ML-DFT-r2SCAN predicts that Zr2Mn2C3 (space group C2/m) has an unscreened plasma frequency of 2.3 eV. ML-DFT-r2SCAN gives Bi(ReO3)(SeO4) (space group P2_1/c, No. 14) a ΔH_f of -1.4 eV/atom. ML-r2SCAN+rVV10 with HSE06 band edges gives the antifluorite Li2O(111)/cubic Si(110) interface, coincidence cell 2 an E_v(Li2O) - E_v(Si) of -1.0 eV. ML-r2SCAN+rVV10 with HSE06 band edges predicts that I-42d AgGaTe2(101) on P42/mnm TiO2(101) has an E_v(AgGaTe2) - E_v(TiO2) of 2.5 eV. ML-DFT-r2SCAN gives the Rh2P/AlN(0001) interface an interfacial energy σ of 2.4 J/m². an ML model of the study of a defect (r2SCAN+rVV10, against HSE06's band edges) gives Cr substituting for Sn (Cr(Sn)) in Dy3CuSnSe7 (space group P6_3, No. 173) (remark: further charges may be stable) a mid-gap defect formation energy in the most favourable chemical-potential limit of 1.2 eV. ML-r2SCAN+rVV10 with HSE06 band edges predicts that CuAu(101) deposited on SiO2(001) (α-cristobalite structure) has a barrier height Φ_Bn of 3.7 eV. ML-DFT-HSE06 predicts that As0.4Sb0.25Te0.18Ge0.17 glass (remark: a learned potential made the glass) has a predicted gap without tail states of 1.3 eV. ML-r2SCAN+rVV10 with HSE06 band edges gives Amm2 BaTiO3(010) on C2/c Li3TaO4(001) an E_v(BaTiO3) - E_v(Li3TaO4) of 0.1 eV. ML-DFT-r2SCAN gives the amorphous Al2O3–Ti3Pt interface, with 2 interfacial O atoms per nm² (remark: a learned potential made the glass; this method failed a lab check) an EWF of 3.8 eV. an ML model of an optimally tuned hybrid with spin-orbit coupling gives Sr4Ti3O10 (space group I4/mmm, No. 139) a predicted band gap of 3.8 eV. ML-DFT-r2SCAN predicts that amorphous Cr43Al37Ta20 oxide (remark: a learned potential made the glass) has a predicted electronic gap counting tail states of 2.5 eV. ML-DFT-r2SCAN gives TlPaVO5 (space group C2/c) a high-frequency dielectric constant of 5.0. ML-DFT-r2SCAN gives a-SiO2/(Nb,Ta)O_x/a-HfO2 (interlayer with Nb:Ta = 50:50 and 10.9×10¹⁴ cations cm⁻²) (remark: a learned potential made the glass; this method failed a lab check; the HfO2 is largely crystalline) a change in threshold voltage of -0.22 V. ML-DFT-HSE06 gives AlS (space group P-3m1, No. 164) a predicted band gap of 2.2 eV. ML-r2SCAN with hybrid band edges predicts that amorphous Be0.5Si0.5O0.91N0.39 on InGaSb2 (remark: a learned potential made the glass; this method failed a lab check) has an electron injection barrier of 4.0 eV.